MgBaSbH in No. 4, (001) facet by ML-r2SCAN+rVV10 -> γ_surf 0.62 J m-2
Lu2O2S in No. 164, (01-11) facet by ML-r2SCAN -> γ_surf 0.84 J m-2
Ga2PdZr6 in No. 189, (21-30) facet by ML-r2SCAN -> γ_surf 1.81 J m-2
CoFe3Nd2Si4 in No. 21, (010) facet by ML-r2SCAN -> γ_surf 1.59 J m-2
Ni4Ta3 in No. 139, (112) facet by ML-r2SCAN -> γ_surf 2.66 J m-2
Mn4Nb2Al6Ga2Co5Ni in F-43m, (100) surface by ML-r2SCAN -> γ_surf 2.24 J m-2
Ta2TiScC3N in No. 129, (110) facet by ML-PBEsol -> γ_surf 1.57 J m-2
Be2Cd2ZnSe5 in I-4m2, (001) surface by ML-r2SCAN+rVV10 -> γ_surf 0.72 J m-2